CaLaCrTiO6 (Cm) by ML-r2SCANh → high-frequency relative permittivity 5.13
La2MoSiO8 (P21/c) by ML-HSE06 → high-frequency relative permittivity 3.66
Mn3Ag5Sb2O10 (P1, triclinic) by ML-PBEsol+U, on the structure from r2SCAN+U → high-frequency relative permittivity 7.15
ZrTiCaO5 (C2/c, monoclinic) by ML-HSE06 → high-frequency relative permittivity 3.87
C10H11N3O4 (P-1) by ML-r2SCAN+rVV10 and HSE06 → high-frequency relative permittivity 2.99
MgMnCr4Se8 (F-43m) by ML-r2SCAN and HSE06 → high-frequency relative permittivity 8.3
Nb4CaO11 (P6322, hexagonal) by ML-r2SCAN → high-frequency relative permittivity 5.64
C4H8BF4LiO (P21/c) by ML-r2SCAN and r2SCAN+rVV10 → high-frequency relative permittivity 2.04